Estimated by a model fitted to DFT

Q: What does surrogate DFT-HSE06 give for Mg on Si's site next to O on N's site in Si2N2O [Cmc21] (remark: shallow levels aren't counted)?
A: The (+/0) thermodynamic transition level above the valence band edge is 0.59 eV.

Task: estimate the ML-predicted DFT-HSE06 result for a Zn-on-Ga substitution neighboring a Ba-on-Ga substitution (Zn(Ga)–Ba(Ga)) in monoclinic gallium oxide (remark: shallow levels aren't counted).
Answer: (-/2-) thermodynamic transition level below the conduction band edge 2.25 eV

Task: estimate the ML-DFT-HSE06 result for a Ge-on-Ga substitution neighboring an As-on-Ga substitution (Ge(Ga)–As(Ga)) in GaN (gallium nitride).
Answer: pair binding energy for n-type limit, EF = Ec (> 0 is attractive) 0.14 eV

Q: What does ML-predicted DFT-r2SCAN give for interstitial B diffusion in β-silicon nitride (q=+3)?
A: The migration barrier is 0.71 eV.